## SnNb3Th3O12F5 [P1], (111) surface
ML-r2SCAN results
surface energy: 0.72 J/m²